Estimated by a model fitted to DFT

{"formula": "Cu2CdGeSe4(001) with a NdHg(100) overlayer", "xc": "surrogate r2SCAN+rVV10", "remark": "this method failed a lab check: work of separation", "separation work [J/m^2]": 2.48}
{"formula": "TiCoSb(110) with a LiF(100) overlayer", "xc": "surrogate r2SCAN+rVV10", "separation work [J/m^2]": 0.47}
{"formula": "RbF(100) with an YRh2(100) overlayer", "xc": "surrogate r2SCAN+rVV10", "remark": "this method failed a lab check: work of separation", "separation work [J/m^2]": 0.8}
{"formula": "I-43d Cu15Si4(100) on F-43m ScAuSn(100)", "xc": "surrogate r2SCAN+rVV10", "remark": "this method failed a lab check: work of separation", "separation work [J/m^2]": 2.22}
{"formula": "R-3m Y2C(10-14) on Pm-3n Nb3Au(110)", "xc": "surrogate r2SCAN+rVV10", "separation work [J/m^2]": 2.86}
{"formula": "P4/mmm NbIr(101) on Pmn21 Ag3AsS4(010)", "xc": "surrogate r2SCAN+rVV10", "remark": "this method failed a lab check: work of separation", "separation work [J/m^2]": 2.55}
{"formula": "PbTe(110) with a rock-salt NbN(100) overlayer", "xc": "surrogate r2SCAN+rVV10", "remark": "this method failed a lab check: work of separation", "separation work [J/m^2]": 0.97}
{"formula": "TiTe2(0001) with a MoN(11-20) overlayer", "xc": "surrogate r2SCAN+rVV10", "separation work [J/m^2]": 1.25}